Rough figures, taken from calculations and perturbed at random.

Using approximate hybrid DFT (HSE06), we find that the E<sub>bind</sub> for neutral pair from neutral constituents (positive = bound) for the Al–Hf complex (Al<sub>Ge</sub>–Hf<sub>Ge</sub>) in hexagonal GeO<sub>2</sub> is about 0.51 eV.
If approximate r2SCAN with HSE06 band edges is used for VAu2 on CdS(10-10) (remark: this method failed its lab check), the resulting n-type Schottky barrier height is about 0.5 eV.
Here the migration barrier for 3D diffusion for N interstitial migration in Y<sub>2</sub>O<sub>3</sub> (Ia-3, bixbyite, 3- charge state) (remark: In r2SCAN a form with the displaced host atom further from the guest, or the host further rearranged, lies up to 0.3 eV below the lowest compact form) is given by approximate hybrid DFT (HSE06) as about 1.9 eV.
Note on the cubic PbTiO<sub>3</sub>(100)/SmSI(0001) heterointerface (remark: 4f levels left out): conduction-band edge of PbTiO<sub>3</sub> above that of SmSI with approximate r2SCAN+rVV10 with HSE06 band edges is 0.8 eV.
The unrelaxed W<sub>sep</sub> that approximate DFT (r2SCAN) assigns to crystalline MoScN2 on amorphous ZrO2 with 4.5 O/nm² between them (remark: a learned potential made the glass) is 4.94 J/m².
The approximate r2SCAN+rVV10 result for the work of interfacial separation of a SmRh(110)/BAs(110) stack (remark: this method failed a lab check: work of separation) is 2.89 J/m².
System: the B–F complex (B<sub>Si</sub>–F<sub>O</sub>) in low quartz (SiO<sub>2</sub>); functional: approximate DFT (r2SCAN); minimum energy found with respect to the nearest pair for charge 0 and defect–defect distance 3.53 Å: about 2.34 eV.
